Bi1 Ni2 Se6 Ta1 [R3] / ML-r²SCAN+U / gap to the next-higher conduction band in the same spin channel: 0.1 eV